Surrogate-model predictions

With surrogate HSE06, we obtain for a B atom occupying a C site next to interstitial Na in 4H-SiC a reaction energy gain for B_C(-1) + Na_i(+1) → B_C–Na_i(0) of 0.85 eV.